## amorphous Zr–C–N–H (17 at.% Zr, 58 at.% C, 12 at.% N and 13 at.% H, ρ = 2.438 g/cm³)
ML-r2SCAN+rVV10 results
remark: a learned potential made the glass
formation energy: -0.2 eV/atom

## Si (space group I4_1/amd), dilute-limit Se incorporation
ML-r²SCAN results
heat of solution from its element: 0.4 eV

## Ca2InB2 (space group C2/m)
ML-HSE results
estimated band gap: 0.0 eV

## Zn0.25Cd0.75S0.5Te0.5/InAs interface, strained to InP (110)
ML-HSE06 + spin-orbit coupling results
remark: this method failed a lab check
electron barrier from the first layer into the second: -0.5 eV

## Cu5Ge5BPbAuO19 (space group P1)
ML-r²SCAN results
estimated band gap: 1.0 eV

## Sr2Sc3V3Co3O18 (space group R-3)
ML-r2SCAN+U results
bulk modulus: 144 GPa

## RbInSnBr6 (space group P312)
ML-r2SCAN+rVV10 results
mean electron effective mass: 1.0 m_e

## Ga2ZrO5 (space group P2_1/c), Zr_{Ga}, in the growth that favours it most
ML-r2SCAN with HSE06 band edges results
remark: further charges may be stable
formation energy with Fermi level in mid gap: -0.4 eV